Task: estimate the ML-r2SCAN+rVV10 result for Rb2AcPuSe4 in P2/m.
Answer: mean electron effective mass 15 m_e

Task: estimate the ML-r2SCAN+rVV10 result for an isolated La impurity in Sb (antimony) in R-3m.
Answer: heat of solution from its element -1.3 eV